Mn2Ni3Si3 (P21/m) was studied in ML-DFT (r2SCAN), where its predicted band gap equals 0.00 eV.